{"formula": "Sc2Ni12As7", "sg": "R32", "xc": "ML-r2SCAN meta-GGA", "bulk modulus B0 [GPa]": 161}
{"formula": "Rb₂KZrTeBrF₄", "sg": "I4mm", "case": "300 K", "xc": "ML-r2SCAN meta-GGA", "lattice thermal conductivity κl in the absence of isotopic disorder [W/m-K]": 0.7}